Neural-network predictions for known or invented materials.

We ran ML-HSE on tetragonal KLiAgAsS4 [I-4] and found that its predicted energy gap is 2.44 eV.
When monoclinic Na2Pt(SO3)2 [C2/m] is calculated with ML-HSE, the predicted energy gap is 3.55 eV.
We ran ML-r²SCAN on monoclinic Mn5Nb4V2Tc5B4 [C2/m] and found that its plasma frequency ωp is 1.89 eV.
We ran ML-r2SCAN with hybrid band edges on amorphous Sm2Ge2O7 on GaN (remark: a learned potential made the glass; this method failed a lab check; 4f levels left out) and found that its electron injection barrier is 1.37 eV.